Estimated by a model fitted to DFT

At the ML-r2SCAN+rVV10 level, a film of cuprite Cu₂O(111) on loellingite FeAs₂(010) shows a work of separation of 1.64 J/m².

According to ML-r2SCAN+rVV10, Pmmn Cu3Sn(100) on P4/mmm FePt(101) has a work of separation of 3.31 J/m².

According to ML-r2SCAN+rVV10, a film of monoclinic TaSb₂(001) on tetragonal AgAuF₄(112) (remark: this method failed a lab check: work of separation) has a work of separation of 4.04 J/m².

At the ML-r2SCAN+rVV10 level, P63/mmc Zr3Al3C5(0001) on Pm-3m BaSnO3(100) (remark: this method failed a lab check: work of separation) shows a work of separation of 3.22 J/m².